Values estimated by a neural network for known or invented materials (not first-principles results):

Calculations on the In0.6875Al0.3125As0.6875Sb0.3125/Al0.6875Ga0.3125Sb heterojunction on a (001) AlAs0.5Sb0.5 substrate with ML-HSE06 with spin–orbit coupling (remark: this method failed a lab check) yield a valence band lineup (In0.6875Al0.3125As0.6875Sb0.3125 measured from Al0.6875Ga0.3125Sb) of -0.3 eV. Calculations on the Si0.78125Ge0.21875/In0.625Al0.125Ga0.25As0.375P0.625 heterojunction on a (001) In0.625Al0.375P substrate with ML-HSE06 with spin–orbit coupling (remark: this method failed a lab check) yield a valence band lineup (Si0.78125Ge0.21875 measured from In0.625Al0.125Ga0.25As0.375P0.625) of 0.3 eV. With ML-HSE06 with spin–orbit coupling, we obtain for the Cd0.0625Mg0.9375S/In0.0625Ga0.9375As heterojunction on a (110) GaAs substrate (remark: this method failed a lab check) a valence band lineup (Cd0.0625Mg0.9375S measured from In0.0625Ga0.9375As) of -2.4 eV. With ML-HSE06 with spin–orbit coupling, we obtain for In0.1875Al0.8125P/InAs on GaAs(110) (remark: this method failed a lab check) a valence band lineup (In0.1875Al0.8125P measured from InAs) of -1.2 eV. With ML-HSE06 with spin–orbit coupling, we obtain for Al0.8125Ga0.1875As0.5625P0.4375/ZnSe0.875Te0.125 on Al0.8125Ga0.1875P(001) (remark: this method failed a lab check) a valence band lineup (Al0.8125Ga0.1875As0.5625P0.4375 measured from ZnSe0.875Te0.125) of 0.0 eV. Calculations on the InP/Hg0.125Zn0.5Cd0.375Se heterojunction on a (001) InP substrate with ML-HSE06 with spin–orbit coupling (remark: this method failed a lab check) yield a valence band lineup (InP measured from Hg0.125Zn0.5Cd0.375Se) of 0.2 eV. Calculations on the In0.3125Al0.6875N/AlN heterojunction on a (10−10) GaN substrate with ML-HSE06 with spin–orbit coupling (remark: this method failed a lab check) yield a valence band lineup (In0.3125Al0.6875N measured from AlN) of 0.5 eV. Calculations on GaAs0.625P0.375/In0.375Al0.625P on GaAs(001) with ML-HSE06 with spin–orbit coupling (remark: this method failed a lab check) yield a valence band lineup (GaAs0.625P0.375 measured from In0.375Al0.625P) of 0.7 eV. With ML-HSE06 with spin–orbit coupling, we obtain for the Al0.25Ga0.75Sb/InP heterojunction on a (110) InP substrate (remark: this method failed a lab check) a valence band lineup (Al0.25Ga0.75Sb measured from InP) of 1.2 eV. With ML-HSE06 with spin–orbit coupling, we obtain for GaAs/In0.875Ga0.125P on In0.375Al0.625As(001) (remark: this method failed a lab check) a valence band lineup (GaAs measured from In0.875Ga0.125P) of 0.5 eV. Calculations on In0.5625Ga0.4375As/AlAs0.8125Sb0.1875 on InP(001) with ML-HSE06 with spin–orbit coupling (remark: this method failed a lab check) yield a valence band lineup (In0.5625Ga0.4375As measured from AlAs0.8125Sb0.1875) of 0.2 eV. Calculations on the Si0.21875Ge0.78125/Si0.625Ge0.375 heterojunction on a (110) GaAs substrate with ML-HSE06 with spin–orbit coupling (remark: this method failed a lab check) yield a valence band lineup (Si0.21875Ge0.78125 measured from Si0.625Ge0.375) of 0.2 eV. With ML-HSE06 with spin–orbit coupling, we obtain for InP/CdTe on In0.625Al0.375As(001) (remark: this method failed a lab check) a valence band lineup (InP measured from CdTe) of -0.7 eV. With ML-HSE06 with spin–orbit coupling, we obtain for Ge/Hg0.3125Zn0.6875S on GaP(001) (remark: this method failed a lab check) a valence band lineup (Ge measured from Hg0.3125Zn0.6875S) of 1.8 eV. Calculations on the Zn0.1875Cd0.8125Se/In0.25Al0.75As0.6875Sb0.3125 heterojunction on a (001) ZnTe substrate with ML-HSE06 with spin–orbit coupling (remark: this method failed a lab check) yield a valence band lineup (Zn0.1875Cd0.8125Se measured from In0.25Al0.75As0.6875Sb0.3125) of -0.9 eV. Calculations on AlAs0.5P0.5/AlAs0.5625P0.4375 on InAs(001) with ML-HSE06 with spin–orbit coupling (remark: this method failed a lab check) yield a valence band lineup (AlAs0.5P0.5 measured from AlAs0.5625P0.4375) of 0.0 eV. With ML-HSE06 with spin–orbit coupling, we obtain for the AlSb/GaAs0.4375P0.5625 heterojunction on a (001) GaP substrate (remark: this method failed a lab check) a valence band lineup (AlSb measured from GaAs0.4375P0.5625) of 1.1 eV. Calculations on the AlP0.375Sb0.625/In0.875Ga0.125As0.875Sb0.125 heterojunction on a (110) GaSb substrate with ML-HSE06 with spin–orbit coupling (remark: this method failed a lab check) yield a valence band lineup (AlP0.375Sb0.625 measured from In0.875Ga0.125As0.875Sb0.125) of -0.1 eV. Calculations on the In0.75Al0.0625Ga0.1875As/In0.6875Ga0.3125As0.5625P0.4375 heterojunction on a (001) AlAs0.375P0.625 substrate with ML-HSE06 with spin–orbit coupling (remark: this method failed a lab check) yield a valence band lineup (In0.75Al0.0625Ga0.1875As measured from In0.6875Ga0.3125As0.5625P0.4375) of 0.2 eV. Calculations on the Al0.5Ga0.5P/AlP heterojunction on a (001) In0.25Ga0.75P substrate with ML-HSE06 with spin–orbit coupling (remark: this method failed a lab check) yield a valence band lineup (Al0.5Ga0.5P measured from AlP) of 0.3 eV. Calculations on GaAs/In0.125Al0.75Ga0.125P0.8125Sb0.1875 on GaAs(001) with ML-HSE06 with spin–orbit coupling (remark: this method failed a lab check) yield a valence band lineup (GaAs measured from In0.125Al0.75Ga0.125P0.8125Sb0.1875) of 0.4 eV. With ML-HSE06 with spin–orbit coupling, we obtain for In0.125Ga0.875Sb/InP on GaAs(001) (remark: this method failed a lab check) a valence band lineup (In0.125Ga0.875Sb measured from InP) of 1.5 eV. With ML-HSE06 with spin–orbit coupling, we obtain for the In0.1875Al0.8125As/GaAs heterojunction on a (001) InP substrate (remark: this method failed a lab check) a valence band lineup (In0.1875Al0.8125As measured from GaAs) of -0.5 eV. With ML-HSE06 with spin–orbit coupling, we obtain for In0.1875Ga0.8125As0.6875Sb0.3125/In0.1875Ga0.8125Sb on In0.375Al0.625As(001) (remark: this method failed a lab check) a valence band lineup (In0.1875Ga0.8125As0.6875Sb0.3125 measured from In0.1875Ga0.8125Sb) of -0.6 eV. Calculations on the In0.625Al0.375As0.625Sb0.375/GaSb heterojunction on a (001) InP substrate with ML-HSE06 with spin–orbit coupling (remark: this method failed a lab check) yield a valence band lineup (In0.625Al0.375As0.625Sb0.375 measured from GaSb) of -0.5 eV. Calculations on In0.625Al0.375As0.625Sb0.375/InAs0.875Sb0.125 on In0.125Al0.875Sb(001) with ML-HSE06 with spin–orbit coupling (remark: this method failed a lab check) yield a valence band lineup (In0.625Al0.375As0.625Sb0.375 measured from InAs0.875Sb0.125) of 0.0 eV. Calculations on the In0.625Ga0.375As0.5P0.5/In0.9375Al0.0625As heterojunction on a (110) InP substrate with ML-HSE06 with spin–orbit coupling (remark: this method failed a lab check) yield a valence band lineup (In0.625Ga0.375As0.5P0.5 measured from In0.9375Al0.0625As) of -0.3 eV. Calculations on the GaAs0.5Sb0.5/Ge heterojunction on a (001) InP substrate with ML-HSE06 with spin–orbit coupling (remark: this method failed a lab check) yield a valence band lineup (GaAs0.5Sb0.5 measured from Ge) of -0.3 eV. With ML-HSE06 with spin–orbit coupling, we obtain for the Al0.25Ga0.75Sb/AlAs0.5Sb0.5 heterojunction on a (001) GaSb substrate (remark: this method failed a lab check) a valence band lineup (Al0.25Ga0.75Sb measured from AlAs0.5Sb0.5) of 0.5 eV. Calculations on the Zn0.1875Cd0.8125Se/GaAs0.625Sb0.375 heterojunction on a (110) GaSb substrate with ML-HSE06 with spin–orbit coupling (remark: this method failed a lab check) yield a valence band lineup (Zn0.1875Cd0.8125Se measured from GaAs0.625Sb0.375) of -1.3 eV. Calculations on GaSb/Zn0.75Mg0.25Te on InAs(110) with ML-HSE06 with spin–orbit coupling (remark: this method failed a lab check) yield a valence band lineup (GaSb measured from Zn0.75Mg0.25Te) of 1.0 eV. Calculations on the In0.25Al0.75Sb/AlAs0.5Sb0.5 heterojunction on a (001) In0.625Al0.375As substrate with ML-HSE06 with spin–orbit coupling (remark: this method failed a lab check) yield a valence band lineup (In0.25Al0.75Sb measured from AlAs0.5Sb0.5) of 0.7 eV.